Surrogate-model predictions for real and hypothetical materials (not calculations).

Formula & Symmetry & Case & Theory & Antisite pair formation energy (nearby sites) [eV] \\
\hline
Cd4ZnTe5 & No. 160 & Cd–Zn antisite pair, charge: 0 & ML-r²SCAN+rVV10 & -0.13 \\
NbTi3N4 & Pm-3m & Ti and Nb on each other's sites, charge: 0 & ML-DFT (r2SCAN) & -0.37 \\
RhPt2Zn6 & No. 12 & Zn–Rh antisite pair, charge: 0 & ML-DFT (r2SCAN) & 0.56 \\
V9Bi2Sb4Te3S18 & No. 146 & Sb–Te antisite pair, charge: 0 & ML-DFT (r2SCAN) & 0.61 \\
Ba5Ir2O9 & No. 150 & Ba–Ir antisite pair, charge: 0 & ML-DFT (r2SCAN) & 4.05 \\
TlEuW2O8 & No. 15 & Eu–W antisite pair, charge: 0 & ML-DFT (r2SCAN) & 3.57 \\
CeOsSi3 & No. 107 & Ce–Os antisite pair, charge: 0 & ML-DFT (r2SCAN) & 5.13 \\
C10H11NO3S & No. 2 & C–N antisite pair, charge: 0 & ML-DFT (r2SCAN) & 1.21 \\